B$_2$Mo$_2$Pd (space group Cmm2, No. 35) was studied in ML-r2SCAN, where its shear modulus equals 139 GPa. Within ML-HSE06, B$_2$FrO$_6$Ta (space group Pmn2$_1$, No. 31) is found to have a predicted band gap of 4.98 eV. glassy Ti$_{0.45}$Ta$_{0.36}$Al$_{0.19}$O$_{2.08}$ was studied in ML-r2SCAN+rVV10 (remark: a learned potential made the glass), where its Young's modulus equals 109 GPa. Within ML-r2SCAN with HSE06's shift, glassy Si$_{0.6}$K$_{0.31}$B$_{0.09}$O$_{1.49}$ (remark: a learned potential made the glass; this method failed a lab check) is found to have a predicted Tauc gap of 6.23 eV. the SiAs$_2$Te$_6$ homobilayer was studied in ML-r2SCAN+rVV10 (remark: this method failed a lab check), where its work of separation equals 0.339 J/m². Within ML-r2SCAN, InNi$_3$ (space group P6$_3$/mmc, No. 194) is found to have a plasma frequency of 3.77 eV. Within ML-r2SCAN, a neutral Sc vacancy in ScGeSbO6 (space group P42nm) (Sc-rich) is found to have a formation energy of 14.76 eV. Within ML-r2SCAN+rVV10, RbGe$_2$H$_2$CCl$_5$O$_5$ (space group P2$_1$/c, No. 14) is found to have a hole mass of 17.2 m_e. Within ML-HSE06, a (001) slab of Ag$_4$Cu$_3$Li$_2$O$_6$ (space group Immm, No. 71) (from the bulk band edges) is found to have an ionization energy of 4.95 eV. Within ML-r2SCAN, an amorphous SiO$_2$/HfO$_2$ stack with an oxide layer whose cations are 75% tin and 25% samarium (remark: a learned potential made the glass; this method failed a lab check; the HfO2 is largely crystalline) is found to have a threshold shift of -0.137 V. A (010) slab of Br$_6$C$_6$ (space group P2$_1$/c, No. 14) was studied in ML-r2SCAN+rVV10, where its surface energy equals 0.14 J/m². Within ML-r2SCAN, glassy Zr$_{0.57}$Ti$_{0.22}$Bi$_{0.21}$O$_{1.9}$ (remark: a learned potential made the glass) is found to have a static dielectric constant of 25.7.